{"compound": "Tl₃MoO₃F₃", "space_group": "#146", "method": "ML-DFT (r2SCAN)", "bulk modulus K [GPa]": 27.2}
{"compound": "Mg₃WO₆", "space_group": "#148", "method": "ML-hybrid DFT (HSE06)", "conduction-band effective mass [m₀]": 2.57}
{"compound": "KNa₇Er₈F₃₂", "space_group": "#141", "system": "300 K", "method": "ML-DFT (r2SCAN)", "kL (no isotope scattering) [W/mK]": 1.81}
{"compound": "Ba0.5Sr0.5TiO3/CaZr0.75Ti0.25O3 on LaGaO3(001)", "method": "an ML model of a dielectric-dependent hybrid + spin-orbit coupling", "remark": "this method failed a lab check", "valence band step from the second layer to the first layer [eV]": 0.65}
{"compound": "Ba₂ZnS₃", "space_group": "#44", "system": "(100) slab, from the bulk band edges", "method": "ML-DFT (r2SCAN)", "ionization potential (IP) [eV]": 4.60}
{"compound": "Al (100) (Fm3̄m) on Rb₂HgO₂ (110) (I4/mmm), coincidence cell 3", "method": "ML-r²SCAN+rVV10 with HSE06 band edges", "remark": "this method failed a lab check", "electron injection barrier [eV]": 0.63}
{"compound": "Ga₂Si₂O₇", "space_group": "#15", "method": "ML-DFT (r2SCAN)", "high-frequency dielectric constant ε∞": 3.00}
{"compound": "β-Al0.5Ga1.5O3/β-AlIn0.5Ga0.5O3 on β-Ga2O3(010)", "method": "an ML model of a dielectric-dependent hybrid + spin-orbit coupling", "remark": "this method failed a lab check", "valence band step from the second layer to the first layer [eV]": 0.12}
{"compound": "IrO₂ (100) (P4₂/mnm)/Ba₂OTe (001) (P4/nmm)", "method": "ML-r²SCAN+rVV10", "remark": "this method failed a lab check", "work of separation per unit area [J m-2]": 1.14}
{"compound": "Hf₃Te₂ (001) (I4/mmm)/CdTe (110) (F4̄3m)", "method": "ML-r²SCAN+rVV10", "remark": "this method failed a lab check", "work of separation per unit area [J m-2]": 0.22}
{"compound": "CoZr₂O₅", "space_group": "#63", "method": "ML-r²SCAN+U", "bulk modulus K [GPa]": 161}
{"compound": "Li₄PtHfO₆", "space_group": "#5", "method": "ML-r²SCAN+U", "G-modulus [GPa]": 56}